Machine-learning estimates, not calculations

| formula | theory | remark | result |
|---|---|---|---|
| Fddd TiSi2(001) on Fm-3m Cu(111) | ML-predicted r2SCAN+rVV10 | - | work of interfacial separation 2.99 J m-2 |
| tetragonal MoO$_{2}$ (100)/Pd$_{3}$Te$_{2}$ (110) junction | ML-predicted r2SCAN+rVV10 | - | work of interfacial separation 0.62 J m-2 |
| Sr (0001)/Mg$_{2}$Sn (111) junction | ML-predicted r2SCAN+rVV10 | this method failed a lab check: work of separation | work of interfacial separation 0.98 J m-2 |
| MgB$_{2}$ (10-10)/NbAs (101) junction | ML-predicted r2SCAN+rVV10 | - | work of interfacial separation 3.35 J m-2 |
| InGaSb$_{2}$ (001) [zincblende (100)]/Cu$_{3}$AsS$_{4}$ (110) junction | ML-predicted r2SCAN+rVV10 | - | work of interfacial separation 0.63 J m-2 |
| Pt$_{3}$Si (10-1)/SrRuO$_{3}$ (100) junction | ML-predicted r2SCAN+rVV10 | - | work of interfacial separation 2.57 J m-2 |
| LuTaO$_{4}$ (11-1)/BAsO$_{4}$ (100) junction | ML-predicted r2SCAN+rVV10 | - | work of interfacial separation 0.48 J m-2 |
| In (001)/P$_{2}$O$_{5}$ (100) junction | ML-predicted r2SCAN+rVV10 | this method failed a lab check: work of separation | work of interfacial separation 0.24 J m-2 |
| BaPd (010)/Nb$_{3}$Au (110) junction | ML-predicted r2SCAN+rVV10 | - | work of interfacial separation 1.67 J m-2 |
| YSi (010)/Co$_{2}$MnSi (110) junction | ML-predicted r2SCAN+rVV10 | - | work of interfacial separation 2.62 J m-2 |
| Ir (001) on a LaAlO$_{3}$ (10−14) substrate | ML-predicted r2SCAN+rVV10 | this method failed a lab check: a work of adhesion's change between two substrates | work of separation (WoS) 1.76 J m-2 |
| FeNi$_{3}$ (100)/Ni$_{3}$Sn$_{4}$ (100) junction | ML-predicted r2SCAN+rVV10 | - | work of interfacial separation 3.42 J m-2 |
| P-6m2 MoP(10-11) on P4/mmm TiAl(110) | ML-predicted r2SCAN+rVV10 | - | work of interfacial separation 4.01 J m-2 |
| PtAl (110)/Mo$_{3}$Si (110) junction | ML-predicted r2SCAN+rVV10 | - | work of interfacial separation 4.77 J m-2 |
| LaPd$_{3}$ (100)/FeCo (110) junction | ML-predicted r2SCAN+rVV10 | - | work of interfacial separation 3.09 J m-2 |
| Hf$_{3}$Te$_{2}$ (001)/Y$_{2}$BiO$_{2}$ (001) junction | ML-predicted r2SCAN+rVV10 | - | work of interfacial separation 1.91 J m-2 |
| Pm-3m ZrRu(111) on Fm-3m TbAs(100) | ML-predicted r2SCAN+rVV10 | - | work of interfacial separation 2.74 J m-2 |
| Fm-3m SnTe(110) on P42/mnm SnO2(100) | ML-predicted r2SCAN+rVV10 | - | work of interfacial separation 0.43 J m-2 |
| ZrSi (001)/AgCoO$_{2}$ (0001) junction | ML-predicted r2SCAN+rVV10 | this method failed a lab check: work of separation | work of interfacial separation 2.33 J m-2 |
| Re (0001)/CsPbF$_{3}$ (110) junction | ML-predicted r2SCAN+rVV10 | this method failed a lab check: work of separation | work of interfacial separation 0.84 J m-2 |
| K$_{2}$Pt (111)/CuGaSe$_{2}$ (101) junction | ML-predicted r2SCAN+rVV10 | - | work of interfacial separation 0.52 J m-2 |
| MoP (10-10)/Cs (100) junction | ML-predicted r2SCAN+rVV10 | - | work of interfacial separation 1.09 J m-2 |
| Fd-3m PrPt2(100) on Fm-3m Rh(100) | ML-predicted r2SCAN+rVV10 | - | work of interfacial separation 4.19 J m-2 |
| TiSi (210)/YB$_{2}$ (10-11) junction | ML-predicted r2SCAN+rVV10 | - | work of interfacial separation 2.22 J m-2 |
| MgSc$_{2}$S$_{4}$ (100)/Ca$_{2}$Ta$_{2}$O$_{7}$ (100) junction | ML-predicted r2SCAN+rVV10 | - | work of interfacial separation 1.89 J m-2 |
| Rh (001) on a NiSi (011) substrate | ML-predicted r2SCAN+rVV10 | this method has passed no lab check, and failed one on pairs that react | work of separation (WoS) 4.71 J m-2 |
| Bi (0001) on a ScB$_{2}$ (10−11) substrate | ML-predicted r2SCAN+rVV10 | this method has passed no lab check, and failed one on pairs that react | work of separation (WoS) 1.21 J m-2 |
| Nb$_{3}$Al$_{2}$C (100)/TiB$_{2}$ (10-12) junction | ML-predicted r2SCAN+rVV10 | - | work of interfacial separation 4.05 J m-2 |
| PtSn$_{2}$ (110)/NdHg (111) junction | ML-predicted r2SCAN+rVV10 | - | work of interfacial separation 2.07 J m-2 |
| ZrS (001)/Sr$_{4}$P$_{2}$O (001) junction | ML-predicted r2SCAN+rVV10 | this method failed a lab check: work of separation | work of interfacial separation 0.41 J m-2 |
| Ga (010) on a WO$_{3}$ (010) substrate | ML-predicted r2SCAN+rVV10 | this method failed a lab check: a work of adhesion's change between two substrates | work of separation (WoS) 0.73 J m-2 |
| hexagonal La (0001)/BaZnOS (010) junction | ML-predicted r2SCAN+rVV10 | this method failed a lab check: work of separation | work of interfacial separation 0.92 J m-2 |